Estimates, from a fitted model

Table. ML-estimated thermal conductivity [W/(m K)].
Ca₀.₈₈Ba₀.₁₂F₂ = 4.53
Zr₀.₉₁Ti₀.₀₉CoSb (space group F-43m) = 12.2
Si₀.₀₅W₀.₉₅C = 75
MnCu2Se3S = 2.70
Cs₂CoSe₂ = 0.84
Te3P4 = 2.18
BaSrSiSe4 = 0.79
Mo₀.₉₈Cs₀.₀₂Se₂ (space group P6₃/mmc) = 26.0